compound, functional, remark, result
"InxGa1−xAs (x = 0.8125)/InxAl1−xP (x = 0.875) heterostructure, (001) orientation, at the in-plane lattice constant of InAs0.8125P0.1875", ML-HSE06 + SOC, this method failed a lab check, barrier height for holes going from In0.8125Ga0.1875As to In0.875Al0.125P 0.31 eV
"ZnTe/AlAs1−xSbx (x = 0.6875) heterostructure, (110) orientation, at the in-plane lattice constant of GaSb", ML-HSE06 + SOC, this method failed a lab check, barrier height for holes going from ZnTe to AlAs0.3125Sb0.6875 -0.32 eV
"ZnTe/MgS1−xTex (x = 0.6875) heterostructure, (001) orientation, at the in-plane lattice constant of InP", ML-HSE06 + SOC, this method failed a lab check, barrier height for holes going from ZnTe to MgS0.3125Te0.6875 0.76 eV
InAs0.5625P0.4375/MgS0.3125Se0.4375Te0.25 on InP(110), ML-HSE06 + SOC, this method failed a lab check, barrier height for holes going from InAs0.5625P0.4375 to MgS0.3125Se0.4375Te0.25 1.18 eV
"AlSb/In0.625Al0.375As0.25P0.75 heterostructure, (001) orientation, at the in-plane lattice constant of In0.25Al0.75As", ML-HSE06 + SOC, this method failed a lab check, barrier height for holes going from AlSb to In0.625Al0.375As0.25P0.75 1.09 eV
"InxGa1−xP (x = 0.125)/ZnxMg1−xSe (x = 0.9375) heterostructure, (001) orientation, at the in-plane lattice constant of AlP0.8125Sb0.1875", ML-HSE06 + SOC, this method failed a lab check, barrier height for holes going from In0.125Ga0.875P to Zn0.9375Mg0.0625Se 0.50 eV
"AlSb/In0.8125Ga0.1875As0.8125Sb0.1875 heterostructure, (001) orientation, at the in-plane lattice constant of AlP0.5Sb0.5", ML-HSE06 + SOC, this method failed a lab check, barrier height for holes going from AlSb to In0.8125Ga0.1875As0.8125Sb0.1875 0.11 eV
GaSb/In0.375Al0.625As0.375Sb0.625 on In0.375Ga0.625As(001), ML-HSE06 + SOC, this method failed a lab check, barrier height for holes going from GaSb to In0.375Al0.625As0.375Sb0.625 0.48 eV
In0.75Ga0.25As0.375P0.625/AlAs0.25Sb0.75 on InP(001), ML-HSE06 + SOC, this method failed a lab check, barrier height for holes going from In0.75Ga0.25As0.375P0.625 to AlAs0.25Sb0.75 -0.49 eV
"InAs/In0.125Al0.5625Ga0.3125As0.625P0.375 heterostructure, (001) orientation, at the in-plane lattice constant of GaAs", ML-HSE06 + SOC, this method failed a lab check, barrier height for holes going from InAs to In0.125Al0.5625Ga0.3125As0.625P0.375 0.77 eV
"ZnxMg1−xSe (x = 0.9375)/ZnSe1−xTex (x = 0.1875) heterostructure, (001) orientation, at the in-plane lattice constant of Si", ML-HSE06 + SOC, this method failed a lab check, barrier height for holes going from Zn0.9375Mg0.0625Se to ZnSe0.8125Te0.1875 -0.43 eV
"InxAl1−xAs (x = 0.8125)/InxAl1−xAs (x = 0.9375) heterostructure, (001) orientation, at the in-plane lattice constant of GaAs0.9375P0.0625", ML-HSE06 + SOC, this method failed a lab check, barrier height for holes going from In0.8125Al0.1875As to In0.9375Al0.0625As -0.10 eV